Calculated results with some random noise added

1. hexagonal boron nitride, O(N)-Mg(B) pair: approximate HSE06 Eb (Fermi energy at mid-gap, energy released on pairing) 3.84 eV
2. 4H-silicon carbide, vanadium incorporated on the Si sublattice neighboring Mg incorporated on the Si sublattice: approximate HSE06 Eb (Mg(Si)²⁻ + vanadium(Si)⁰ → (Mg(Si)–vanadium(Si))²⁻, energy released on pairing) 0.7 eV
3. monoclinic HfO2 (P21/c), In on Hf's site next to N on O's site: approximate HSE06 Eb (In(Hf)⁰ + N(O)⁴⁺ → (In(Hf)–N(O))⁴⁺, energy released on pairing) 2.19 eV
4. α-quartz silica (P3₂21, #154), N(O)-Hf(Si) pair: approximate HSE06 Eb (Fermi energy at the conduction band edge, energy released on pairing) -0.53 eV
5. wurtzite aluminum nitride, O(N)-B(Al) pair: approximate HSE06 Eb (B(Al)⁰ + O(N)⁻ → (B(Al)–O(N))⁻, energy released on pairing) 1.1 eV
6. alpha-quartz germania (P3₁21, #152), V(O)-Y(Ge) pair: approximate HSE06 (remark: Y_Ge can rearrange into a lower defect) Eb (Fermi energy at mid-gap, energy released on pairing) 2.27 eV
7. alpha-SnO (P4/nmm), In on Sn's site next to N on O's site: approximate HSE06 Eb (Fermi energy at mid-gap, energy released on pairing) -0.04 eV
8. alpha-aluminum oxide (R3̄c, #167), C(O)-C(Al) pair: approximate HSE06 (remark: a level of C_Al–C_O may be missing) Eb (neutral pair from neutral constituents, energy released on pairing) 5.31 eV
9. zinc-blende gallium arsenide (F4̄3m, #216), Te(As)-O(As) pair: approximate HSE06 (remark: the host may rearrange around O_As–Te_As(0); the host may rearrange around O_As(-1)) Eb (O(As)⁻ + Te(As)⁺ → (O(As)–Te(As))⁰, energy released on pairing) 1.22 eV
10. diamond-cubic germanium, Si(Ge)-S(Ge) pair: approximate HSE06 Eb (Fermi energy at the conduction band edge, energy released on pairing) 0.09 eV
11. zinc-blende GaP (F-43m), vacancy of Ga next to a vacancy of P: approximate HSE06 (remark: v_Ga can rearrange into a lower defect; v_P can rearrange into a lower defect) Eb (V(Ga)⁰ + V(P)⁺ → (V(Ga)–V(P))⁺, energy released on pairing) 2.13 eV
12. beta-gallium(III) oxide, Sn(Ga)-Fe(Ga) pair: approximate HSE06 Eb (neutral pair from neutral constituents, energy released on pairing) 0.55 eV
13. InGaZnO4 (P2/m), N on O's site next to Sn on In's site, an ordered alloy: approximate HSE06 Eb (neutral pair from neutral constituents, energy released on pairing) 1.67 eV
14. wurtzite ZnO (P63mc), Mg on Zn's site next to interstitial Li: approximate HSE06 Eb (neutral pair from neutral constituents, energy released on pairing) 0.54 eV
15. bixbyite In2O3 (Ia-3), F on O's site next to F on O's site: approximate HSE06 Eb (neutral pair from neutral constituents, energy released on pairing) -0.82 eV
16. monoclinic ZrO2 (P21/c), Sc on Zr's site next to Ti on Zr's site: approximate HSE06 Eb (Fermi energy at the conduction band edge, energy released on pairing) 0.16 eV
17. β-silicon nitride, Hᵢ-Ge(Si) pair: approximate HSE06 (remark: some electrons of Ge_Si–H_i(-3) may be the host's own) Eb (Fermi energy at the conduction band edge, energy released on pairing) -0.71 eV